Estimates from a network trained on simulations for real and hypothetical materials (not calculations):

## amorphous Ti67Al33 oxide
ML-r²SCAN+rVV10 results
remark: a learned potential made the glass
Young's modulus E: 137 GPa

## non-crystalline AlTiOx (Al:Ti = 84:16)
ML-r2SCAN results
remark: a learned potential made the glass
DC dielectric constant: 10.8

## Nb3Zr3As2 [R32]
ML-r2SCAN results
modulus of rigidity: 55 GPa

## amorphous Zn64Ge24Zr12 oxide
ML-r²SCAN+rVV10 results
remark: a learned potential made the glass
Young's modulus E: 92 GPa

## PdAs2 on c-BN(001)
ML-r²SCAN with HSE06 band edges results
remark: this method failed a lab check
electron Schottky barrier: 3.28 eV

## non-crystalline ZnGaBOx (Zn:Ga:B = 76:15:9)
ML-r²SCAN+rVV10 results
remark: a learned potential made the glass
Young's modulus E: 87 GPa

## non-crystalline Si0.68In0.19Nb0.13Ox
ML-r2SCAN results
remark: a learned potential made the glass
DC dielectric constant: 6.49

## HfSnS4 [Cmc21]
ML-r²SCAN+rVV10 results
hole effective mass m_h*: 0.72 m_0

## MoRh3–AlGaSb2(110) interface
ML-r²SCAN with HSE06 band edges results
remark: this method failed a lab check
electron Schottky barrier: 0.49 eV

## Cs4BaSr3Sb3AsO12 [#143]
ML-r2SCAN results
estimated band gap E_g: 3.17 eV

## Hf(0001)/monolayer PtTe2
ML-r²SCAN+rVV10 with HSE06 band edges results
remark: this method failed a lab check
electron Schottky barrier: 1.01 eV

## Na4Tl6Cu5Sn5Te20 [#121]
ML-GW (G₀W₀@r²SCAN) results
estimated band gap E_g: 0.56 eV

## ordered BeSn0.5Si0.5As2 [#82], Si vacancy, in the growth that favours it most
ML-r²SCAN with HSE06 band edges results
remark: further charges may be stable
formation energy (E_F = E_g/2): 1.57 eV

## Fe4Ge5 [#65]
ML-r2SCAN results
estimated band gap E_g: 0.00 eV

## In4Te3 [I-43d]
ML-HSE06 results
estimated band gap E_g: 0.23 eV

## MgGeS [#11], neutral S vacancy, S-rich
ML-r2SCAN results
defect formation enthalpy ΔH_f: 3.92 eV

## YMgZnAlSe5 [#156], Y_Al + Al_Y antisite pair, charge: 0
ML-r2SCAN results
antisite pair formation energy (nearby sites): 0.09 eV

## SrPdGa3 [#63], Ga diffusion via vacancies, path: the easiest
ML-r²SCAN on a learned potential's paths results
activation barrier for hopping: 0.70 eV

## Sr3Au4Al7 [#12], (10-1) surface plane
ML-r2SCAN results
E_vac − E_F: 3.37 eV

## La2CaN [#71]
ML-r²SCAN+rVV10 results
ω_p: 2.69 eV

## VN(100)/Cs2TeBr6(100) interface
ML-r²SCAN+rVV10 with HSE06 band edges results
remark: this method failed a lab check
electron Schottky barrier: 0.36 eV

## strontium sulfite [#62]
ML-r2SCAN results
remark: without LO-TO splitting
highest phonon wavenumber at q = 0 (without LO–TO splitting): 1008 cm-1

## TaB(010)/Ba2CaWO6(110) interface
ML-r²SCAN+rVV10 with HSE06 band edges results
remark: this method failed a lab check
electron Schottky barrier: 0.56 eV

## Ba2SrCaCu [#123]
ML-r2SCAN results
formation energy from the elements: 0.03 eV per atom

## BaPt on ZrO2, with 4.5 interfacial O atoms per nm²
ML-r2SCAN results
remark: a learned potential made the glass; this method failed a lab check
metal gate effective work function: 3.83 eV

## BiPO4 [P21/m], Tb on Bi's site, in the growth that favours it most
ML-r²SCAN with HSE06 band edges results
remark: further charges may be stable
formation energy (E_F = E_g/2): 0.43 eV

## SrMgZnN2 [#164], antisite Mg on the N sublattice
ML-r²SCAN with HSE06 band edges results
remark: further charges may be stable
(0/-1) acceptor level above the valence band: 1.87 eV

## P42/mnm ZnSb2O6(101) on P3121 AlPO4(10-10)
ML-r²SCAN+rVV10 results
remark: this method failed a lab check
work of separation W_sep: 1.17 J m-2

## CuHg2GaSe4 [#8], H at an interstitial site
an ML model of the study of a defect (r²SCAN+rVV10, against HSE06's band edges) results
remark: further charges may be stable
defect formation energy E_f (E_F at midgap, most favorable chemical potentials): 1.01 eV

## Tl(0001)/monolayer MoSSe (S side down)
ML-r²SCAN+rVV10 with HSE06 band edges results
remark: this method failed a lab check
electron Schottky barrier: 0.17 eV

## Ba4MgAu5 [#11], (20-1) surface plane
an ML model of the study of adsorption in HSE06+D4 (starting from r²SCAN's structures) results
adsorption energy ΔE_S calculated with HSE06+D4: -2.39 eV

## V2InGa6Co2Ni4 [#99]
ML-r2SCAN results
formation energy from the elements: -0.25 eV per atom